Output of a DFT surrogate (not calculations):

Y6In13Cu2Pd12Ru3 (space group Amm2) by ML-r²SCAN → reflectance at 550 nm 53.5 %
ScTa2Ga6Si2Rh6 (space group I4mm) by ML-r²SCAN → reflectance at 550 nm 51.4 %
BaAuCu2Ga (space group I4mm) by ML-r²SCAN → reflectance at 550 nm 61.3 %
La2Ag2SnSc (space group P3m1) by ML-r²SCAN → reflectance at 550 nm 49.8 %
Sr5Sc3Te8 (space group R-3m) by ML-r²SCAN+rVV10 → reflectance at 550 nm 19.7 %
Sr2Sc2AlRh5 (space group I4/mmm) by ML-r²SCAN → reflectance at 550 nm 46.4 %
La2PtZn (space group P2_1/m) by ML-r²SCAN → reflectance at 550 nm 53.8 %
RhIn2P (space group Cmcm) by ML-r²SCAN → reflectance at 550 nm 50.2 %
La2HfPt3 (space group Immm) by ML-r²SCAN → reflectance at 550 nm 49.2 %
Co7Te3O20 (space group P2/m) by ML-r²SCAN+U → reflectance at 550 nm 21.1 %
VCo6N6 (space group P6/mmm) by ML-r²SCAN → reflectance at 550 nm 58.0 %
HgMo6O8 (space group R-3) by ML-r²SCAN → reflectance at 550 nm 38.3 %
Ni8ZnGe2 (space group Immm) by ML-r²SCAN → reflectance at 550 nm 61.5 %
La3MoC3 (space group P-4m2) by ML-r²SCAN → reflectance at 550 nm 41.7 %
La6Pa3AlInPb9 (space group Pmn2_1) by ML-r²SCAN → reflectance at 550 nm 51.4 %
Ti2Ta2Ni (space group I4/mmm) by ML-r²SCAN → reflectance at 550 nm 58.4 %
ZrRh4In6 (space group Cm) by ML-r²SCAN → reflectance at 550 nm 51.4 %
Si6MoCo (space group I4/mmm) by ML-r²SCAN → reflectance at 550 nm 49.9 %
CaNb3Zn6Ni2Ag6 (space group P2/m) by ML-r²SCAN → reflectance at 550 nm 58.0 %
Mg3HfIr3 (space group P6_3/m) by ML-r²SCAN → reflectance at 550 nm 53.6 %
In15Cu (space group P-6m2) by ML-r²SCAN → reflectance at 550 nm 90.8 %
CaMg8Al4 (space group I4/mmm) by ML-r²SCAN → reflectance at 550 nm 79.9 %
Ca5Zn2Cu4Ag5 (space group Cmmm) by ML-r²SCAN → reflectance at 550 nm 69.7 %
NiFeRuSi2 (space group I-4m2) by ML-r²SCAN → reflectance at 550 nm 49.6 %